Machine-learning estimates, not calculations

Crystal  Functional  Remark  Ideal work of separation [J/m^2]
R-3m KLaO2(0001) with a F-43m GaP(111)B overlayer  surrogate r2SCAN+rVV10  -  0.66
P2_13 ZrOS(110) with a Fd-3m CoCr2O4(110) overlayer  surrogate r2SCAN+rVV10  -  1.93
Pbcn W2C(101) with a C2/m CoGe(110) overlayer  surrogate r2SCAN+rVV10  -  4.07
Cmcm SrSn(111) on P63/mmc Hf2S(10-12)  surrogate r2SCAN+rVV10  -  1.92
P4/nmm PrOCl(001) on I4/mmm CaO2(001)  surrogate r2SCAN+rVV10  -  0.28
Ba(110) on LiCl(110) (rock salt structure)  surrogate r2SCAN+rVV10  this method failed a lab check: a work of adhesion's change between two substrates  0.48
P63/mmc Ru(10-10) on Pnma YCuS2(001)  surrogate r2SCAN+rVV10  this method failed a lab check: work of separation  1.46
I4/mcm Co2B(110) with an I4/m Ti5Te4(100) overlayer  surrogate r2SCAN+rVV10  -  2.49
Pnma BaCu2S2(100) with a P-42_1m BaS3(100) overlayer  surrogate r2SCAN+rVV10  -  0.92
I4_1md NbP(101) with a P-6m2 ZrTe(11-20) overlayer  surrogate r2SCAN+rVV10  -  2.22
P-3m1 MgI2(0001) with a Fm-3m Li2S(111) overlayer  surrogate r2SCAN+rVV10  -  0.24
P-3m1 La2O2S(0001) with a Fm-3m Li2S(111) overlayer  surrogate r2SCAN+rVV10  -  1.32
Pnnm FeAs2(010) with a Fm-3m Au(110) overlayer  surrogate r2SCAN+rVV10  this method failed a lab check: work of separation  1.71
P63/mmc Hf2S(10-10) on Fm-3m Ir(100)  surrogate r2SCAN+rVV10  -  4.55
Pm-3m YPt3(110) on Fd-3m CoAl2O4(100)  surrogate r2SCAN+rVV10  this method failed a lab check: work of separation  2.52
Im-3m Li(100) with a Fd-3m HfMo2(100) overlayer  surrogate r2SCAN+rVV10  -  2.24